Ag2TiTeSe6 [R3]
functional: ML-DFT (r2SCAN)
specific isochoric heat capacity c_v at T = 298 K: 0.279 kJ/(kg K)

monoclinic ZnGeP [C2/m, No. 12]
functional: ML-DFT (r2SCAN)
specific isochoric heat capacity c_v at T = 298 K: 0.398 kJ/(kg K)

orthorhombic scandium fluoride [Pnma, No. 62]
functional: ML-DFT (r2SCAN)
specific isochoric heat capacity c_v at T = 298 K: 0.825 kJ/(kg K)

cubic In3AlP4 [P-43m, No. 215]
functional: ML-DFT (r2SCAN)
specific isochoric heat capacity c_v at T = 298 K: 0.356 kJ/(kg K)